Pmc21 AlInN2(110) [wurtzite (10-10)] on Pnna GeAsSe(001) by ML-r2SCAN+rVV10 with HSE06 band edges -> valence offset (film less substrate) 0.17 eV
Fd-3m Ge(100) on R-3m NaYS2(10-14) by ML-r2SCAN+rVV10 with HSE06 band edges -> valence offset (film less substrate) 2.50 eV